ML-r²SCAN predicts that Sc4TiIn7Pt6 in No. 2 has a plasma frequency of 2.73 eV.